A fitted model's guesses for possibly hypothetical materials:

Calculations on tetragonal BaLa₄In₅ (P4/mmm, No. 123) with ML-DFT (r2SCAN) yield a heat of formation of -0.61 eV atom⁻¹.
With ML-r2SCAN+rVV10, we obtain for amorphous Sb27Ag6Ge7Se60 (remark: a learned potential made the glass) a material density of 5.19 g/cm3.